At the ML-PBE0 level, Sr3Zn8Sc(PS4)8 (P3) shows a net spin moment of 0.005 μB/atom.
At the ML-r2SCAN level, Cu2ZnP8 (Fm-3m) shows a net spin moment of 0.000 μB/atom.
According to ML-PBEsol, RhVP (Pnma) has a net spin moment of 0.000 μB/atom.
According to ML-r2SCAN, Ba3In2NiSbRh3 (P3m1) has a net spin moment of 0.002 μB/atom.
At the ML-r2SCAN level, In3Pt9Ge (P-3m1) shows a net spin moment of 0.000 μB/atom.
According to ML-PBE0, Ba7Ra2Si12O15C6N20 (P1) has a net spin moment of 0.000 μB/atom.
At the ML-r2SCAN level, Pd3AgIn2Sc6Ca12 (Pmm2) shows a net spin moment of 0.015 μB/atom.
At the ML-r2SCAN level, NbPdVO6 (P21/m) shows a net spin moment of 0.000 μB/atom.